# Predictions of a model fitted to DFT

an ML model of a learned potential predicts that glassy Sb5Se5S90 (at.%) has a dens. of 2.32 g/cm^3.
an ML model of a learned potential predicts that amorphous Si78Ta14Ti8 oxynitride with 31% N has a dens. of 3.41 g/cm^3.
an ML model of a learned potential predicts that glassy As30Te54S16 (at.%) has a dens. of 5.04 g/cm^3.
an ML model of a learned potential predicts that glassy As31Te69 (at.%) has a dens. of 5.56 g/cm^3.
an ML model of a learned potential gives glassy SiO2–Al2O3–SrO (67.5 mol% SiO2, 20.5 mol% Al2O3, 12 mol% SrO) a dens. of 2.61 g/cm^3.
an ML model of a learned potential predicts that glassy Ga0.49La0.4Y0.11O0.81N0.46 has a dens. of 5.31 g/cm^3.
an ML model of a learned potential predicts that amorphous La46As45Y9 oxide has a dens. of 5.12 g/cm^3.
an ML model of a learned potential gives glassy GeO2–Ta2O5 (93 mol% GeO2, 7 mol% Ta2O5) a dens. of 3.70 g/cm^3.
an ML model of a learned potential gives glassy Ge22As4Sb23Te43S8 (at.%) a dens. of 5.48 g/cm^3.
an ML model of a learned potential gives amorphous As17Ge16Si14Te41Se12 a dens. of 4.61 g/cm^3.
an ML model of a learned potential predicts that amorphous Si64Ti33Y3 oxynitride with 20% N has a dens. of 2.96 g/cm^3.
an ML model of a learned potential gives glassy Si0.71Sc0.25Ti0.04ON0.59 a dens. of 2.92 g/cm^3.
an ML model of a learned potential gives glassy Al2O3–SiO2–Y2O3 (48.5 mol% Al2O3, 46.2 mol% SiO2, 5.4 mol% Y2O3) a dens. of 2.87 g/cm^3.
an ML model of a learned potential gives amorphous Si16Ge15As4Te65 a dens. of 4.78 g/cm^3.
an ML model of a learned potential gives amorphous Sc74As26 oxynitride with 9% N a dens. of 3.97 g/cm^3.
an ML model of a learned potential predicts that glassy Ga71Si8Se21 (at.%) has a dens. of 4.64 g/cm^3.
an ML model of a learned potential predicts that glassy Ge26As9Te65 (at.%) has a dens. of 5.27 g/cm^3.
an ML model of a learned potential predicts that amorphous Si26Se74 has a dens. of 3.24 g/cm^3.
an ML model of a learned potential gives glassy Ga0.51Al0.49O1.05N0.3 a dens. of 3.72 g/cm^3.
an ML model of a learned potential gives glassy Si0.81Sr0.19O1.63N0.12 a dens. of 2.75 g/cm^3.
an ML model of a learned potential predicts that amorphous As87Ti13 oxynitride with 23% N has a dens. of 4.03 g/cm^3.
an ML model of a learned potential gives glassy Si13Sb13Se74 (at.%) a dens. of 4.12 g/cm^3.
an ML model of a learned potential gives amorphous Ti47Si33Cd20 oxide a dens. of 3.66 g/cm^3.
an ML model of a learned potential predicts that glassy As12Sb37Te27Se24 (at.%) has a dens. of 5.58 g/cm^3.